Approximate values from a learned model.

| Formula | Space group | System | Method | Remark | Result |
|---|---|---|---|---|---|
| V₄Ba₄O₁₁ | Pm | - | ML-r2SCAN+U shifted to the HSE06 gap | - | birefringence at long wavelengths 0.237 |
| Au₄IrNi₄Co₃Hf₄ | P3m1 | - | ML-r2SCAN | - | interband ε2 (0.75 eV) 44.3 |
| Au₇PbIn₂Zr₄ | Imm2 | - | ML-r2SCAN | - | states at the Fermi level 0.404 per eV per atom |
| AlCa₃As₃ | Pnma | interstitial H, in the growth that favours it most | ML-r2SCAN with HSE06 band edges | further charges may be stable | formation energy with Fermi level at valence band top (charge -1) 2.11 eV |
| Cs₂NiN₄O₁₂ | Cc | - | ML-r2SCAN+U | - | gap slope with pressure -37 meV/GPa |
| In₀.₆₈₇₅Ga₀.₃₁₂₅As₀.₄₃₇₅P₀.₅₆₂₅/InP heterojunction on a (001) In₀.₃₇₅Al₀.₆₂₅As substrate | - | - | ML-HSE06 + spin-orbit coupling | - | estimated second layer's gap 1.40 eV |
| Bi₂Zr₂Li | I4/mmm | - | ML-r2SCAN+rVV10 | - | Young's modulus 70 GPa |
| Cs2NiI3Br | Immm | - | ML-r2SCAN+rVV10 | - | hole mass (along c) 5.7 m_e |